ML-HSE gives the (010) surface of Ba2Fe(PO4)2·4H2O (space group P-1) (from the bulk band edges) an IP of 5.05 eV.